Surrogate-model predictions for possibly hypothetical materials

Q: What does ML-r²SCAN+rVV10 with HSE06 band edges give for Ba(110) on a NaTaO3(010) (orthorhombic perovskite type) substrate?
A: The ΦBn is -0.11 eV.

Task: estimate the ML-r²SCAN+D3 result for melt-quenched amorphous Ga9As24Te67 (remark: a learned potential made the glass).
Answer: formation energy per atom 0.03 eV atom⁻¹

Task: estimate the ML-r2SCAN result for diamond(111) with a Hf2Au overlayer.
Answer: specific interfacial energy 2.44 J m-2

Q: What does ML-r2SCAN give for the ordered La2Sn0.5Ge0.5(20-1) surface in P2_1/m, No. 11?
A: The surface formation energy is 0.81 J m-2.

Task: estimate the ML-r²SCAN+rVV10 result for K2Ag2PuSe4 in Cmm2, No. 35.
Answer: hole effective mass mh* 1.14 m_0

Task: estimate the ML-r²SCAN+rVV10 with HSE06 band edges result for cubic CaSe(100)/cubic MgSe2(100).
Answer: valence band lineup (CaSe measured from MgSe2) 0.15 eV

Q: What does ML-r²SCAN+rVV10 with HSE06 band edges give for P-3m1 Sm2O2Se(01-11) on Pm-3m Ca3BiN(100) (remark: 4f levels left out)?
A: The valence band lineup (Sm2O2Se measured from Ca3BiN) is -2.56 eV.

Q: What does ML-r2SCAN give for the La2Co5B4(011) surface in Fmmm, No. 69?
A: The surface formation energy is 1.89 J m-2.

Task: estimate the ML-r²SCAN+rVV10 with HSE06 band edges result for a C15 MgCu2(100) contact to rhombohedral Al2O3(01-12) (remark: this method failed a lab check).
Answer: ΦBn 3.53 eV

Task: estimate the ML-r²SCAN+rVV10 with HSE06 band edges result for rhombohedral YOF(0001)/orthorhombic MoO3(100).
Answer: valence band lineup (YOF measured from MoO3) 2.17 eV

Task: estimate the ML-r2SCAN result for the GeSeClF(021) surface in Pna2_1, No. 33.
Answer: surface formation energy 0.06 J m-2

Task: estimate the ML-r²SCAN+rVV10 with HSE06 band edges result for a hexagonal Ru(0001) contact to cubic SrSe(100) (remark: this method failed a lab check).
Answer: ΦBn 0.59 eV

Task: estimate the ML-r²SCAN+rVV10 result for a film of cubic GaAs(110) on tetragonal MgF2(100) (remark: this method failed a lab check).
Answer: work of interfacial separation 0.32 J m-2

Q: What does ML-r²SCAN+U give for NaCo2PtF9 in Cmm2, No. 35 (remark: without LO-TO splitting)?
A: The maximum zone-center phonon frequency (no LO-TO splitting) is 610 1/cm.

Q: What does ML-HSE06 with spin–orbit coupling give for Zn0.1875Mg0.8125S/In0.5625Al0.4375As on GaAs(110) (remark: this method failed a lab check)?
A: The valence band lineup (Zn0.1875Mg0.8125S measured from In0.5625Al0.4375As) is -2.40 eV.

Task: estimate the ML-r²SCAN+rVV10 result for In2AlSbSe3 in Cm, No. 8 (temperature: 300 K).
Answer: lattice contribution to thermal conductivity in the isotopically pure limit 3.8 W/m·K